# Surrogate-model predictions for known or invented materials (not first-principles results)

At the ML-r²SCAN with HSE06 band edges level, a niobium-on-copper substitution in Cu₃In₂GaSe₆ (#5) (in the growth limit that most favours this defect) (remark: further charges may be stable) shows a defect formation energy at mid-gap of 2.49 eV.
At the ML-r²SCAN with HSE06 band edges level, a vacant technetium site in Li₄TiTcO₆ (#2) (in the growth limit that most favours this defect) (remark: further charges may be stable) shows a defect formation energy at mid-gap of 2.86 eV.
According to an ML model of the study of a defect (r²SCAN, against HSE06's band edges), an oxygen-on-tellurium substitution in SrSn₄Te₆ (#1) (remark: further charges may be stable) has a ΔEf of the defect at midgap under optimal growth conditions for its formation of 1.19 eV.
According to ML-r²SCAN with HSE06 band edges, a niobium-on-molybdenum substitution in NdMoO₄Br (#2) (in the growth limit that most favours this defect) (remark: further charges may be stable) has a defect formation energy at mid-gap of 2.15 eV.
According to ML-r²SCAN with HSE06 band edges, a silicon-on-boron substitution in lithium metaborate (#122) (in the growth limit that most favours this defect) (remark: further charges may be stable) has a defect formation energy at mid-gap of 1.18 eV.
At the ML-r²SCAN with HSE06 band edges level, a lithium-on-calcium substitution in TCP (#166) (in the growth limit that most favours this defect) (remark: further charges may be stable) shows a defect formation energy at mid-gap of -1.05 eV.
At the ML model of the study of a defect (r²SCAN+rVV10, against HSE06's band edges) level, the copper interstitial in MgHg₂CdSe₄ (#121) (remark: further charges may be stable) shows a ΔEf of the defect at midgap under optimal growth conditions for its formation of 0.34 eV.
According to ML-r²SCAN with HSE06 band edges, the lithium interstitial in Ca₄P₆O₁₉ (#2) (in the growth limit that most favours this defect) (remark: further charges may be stable) has a defect formation energy at mid-gap of 0.96 eV.
At the ML model of the study of a defect (r²SCAN, against HSE06's band edges) level, a zirconium-on-hafnium substitution in Hf₃O₃N₂ (#63) (remark: further charges may be stable) shows a ΔEf of the defect at midgap under optimal growth conditions for its formation of 0.62 eV.
At the ML model of the study of a defect (r²SCAN, against HSE06's band edges) level, interstitial F in Cu2CdSnSeS3 (Cm) (remark: further charges may be stable) shows a ΔEf of the defect at midgap under optimal growth conditions for its formation of 1.34 eV.
According to ML-r²SCAN with HSE06 band edges, Li on Mg's site in MgCO3 (R-3c) (in the growth that favours it most) (remark: further charges may be stable) has a defect formation energy at mid-gap of -0.40 eV.
According to ML-r²SCAN with HSE06 band edges, the oxygen self-interstitial in Ca₂CdO₃ (#36) (in the growth limit that most favours this defect) (remark: further charges may be stable) has a defect formation energy at mid-gap of 1.86 eV.
According to ML-r²SCAN+rVV10 with HSE06 band edges, Pm on Mo's site in MoSeS (P-3m1) (in the growth that favours it most) (remark: further charges may be stable) has a defect formation energy at mid-gap of 4.31 eV.
According to ML-r²SCAN with HSE06 band edges, a hafnium-on-germanium substitution in lithium orthogermanate (#63) (in the growth limit that most favours this defect) (remark: further charges may be stable) has a defect formation energy at mid-gap of 0.61 eV.
At the ML model of the study of a defect (r²SCAN+rVV10, against HSE06's band edges) level, the magnesium interstitial in GaAl₂Sb₃ (#44) (remark: further charges may be stable) shows a ΔEf of the defect at midgap under optimal growth conditions for its formation of 1.95 eV.
According to ML-r²SCAN with HSE06 band edges, a titanium-on-niobium substitution in lithium triniobate (#63) (in the growth limit that most favours this defect) (remark: further charges may be stable) has a defect formation energy at mid-gap of 0.46 eV.
At the ML-r²SCAN+rVV10 with HSE06 band edges level, a vacant silicon site in NaCuSi₆As₆ (#10) (in the growth limit that most favours this defect) (remark: further charges may be stable) shows a defect formation energy at mid-gap of 1.89 eV.
According to ML-r²SCAN with HSE06 band edges, a sulfur-on-antimony substitution in Pb₄Sb₆O₁₉ (#197) (in the growth limit that most favours this defect) (remark: further charges may be stable) has a defect formation energy at mid-gap of 2.41 eV.
According to ML-r²SCAN with HSE06 band edges, interstitial W in Ca3W2O9 (C2/c) (in the growth that favours it most) (remark: further charges may be stable) has a defect formation energy at mid-gap of -1.63 eV.
According to ML-r²SCAN with HSE06 band edges, a holmium-on-cadmium substitution in LaAgCdAs₂ (#156) (in the growth limit that most favours this defect) (remark: further charges may be stable) has a defect formation energy at mid-gap of 1.41 eV.
At the ML-r²SCAN with HSE06 band edges level, an yttrium-on-strontium substitution in SrGeTeO₆ (#149) (in the growth limit that most favours this defect) (remark: further charges may be stable) shows a defect formation energy at mid-gap of 0.20 eV.
At the ML-r²SCAN+rVV10 with HSE06 band edges level, the hydrogen interstitial in V₂O₃(SeO₃)₂ (#14) (in the growth limit that most favours this defect) (remark: further charges may be stable) shows a defect formation energy at mid-gap of -0.29 eV.
At the ML model of the study of a defect (r²SCAN+rVV10, against HSE06's band edges) level, the hydrogen interstitial in RhAs₃S₆ (#11) (remark: further charges may be stable) shows a ΔEf of the defect at midgap under optimal growth conditions for its formation of 0.97 eV.
According to ML-r²SCAN with HSE06 band edges, Cr on Li's site in Li2GeO3 (Cmc21) (in the growth that favours it most) (remark: further charges may be stable) has a defect formation energy at mid-gap of 1.22 eV.
According to an ML model of the study of a defect (r²SCAN+rVV10, against HSE06's band edges), a manganese-on-copper substitution in Li₄Cu₂Te₃ (#164) (remark: further charges may be stable) has a ΔEf of the defect at midgap under optimal growth conditions for its formation of 0.96 eV.
At the ML-r²SCAN+rVV10 with HSE06 band edges level, Hg vacancy in MgHg2Te3 (Cc) (in the growth that favours it most) (remark: further charges may be stable) shows a defect formation energy at mid-gap of 1.24 eV.
At the ML-r²SCAN with HSE06 band edges level, Ga on Si's site in AlCuSi4SnGeTe (P21) (in the growth that favours it most) (remark: further charges may be stable) shows a defect formation energy at mid-gap of 0.08 eV.
At the ML model of the study of a defect (r²SCAN, against HSE06's band edges) level, Cl on S's site in LiIn5S8 (F-43m) (remark: further charges may be stable) shows a ΔEf of the defect at midgap under optimal growth conditions for its formation of -0.82 eV.
At the ML-r²SCAN with HSE06 band edges level, an indium-on-nitrogen substitution in BaHfN₂ (#129) (in the growth limit that most favours this defect) (remark: further charges may be stable) shows a defect formation energy at mid-gap of 3.48 eV.
According to ML-r²SCAN with HSE06 band edges, a carbon-on-oxygen substitution in titania (#136) (in the growth limit that most favours this defect) (remark: further charges may be stable) has a defect formation energy at mid-gap of 2.36 eV.
At the ML-r²SCAN with HSE06 band edges level, a phosphorus-on-oxygen substitution in Ba₃Te₂O₉ (#194) (in the growth limit that most favours this defect) (remark: further charges may be stable) shows a defect formation energy at mid-gap of 7.29 eV.
At the ML-r²SCAN with HSE06 band edges level, tin on the potassium site in KSn₂SbSe₆ (#162) (in the growth limit that most favours this defect) (remark: further charges may be stable) shows a defect formation energy at mid-gap of 0.30 eV.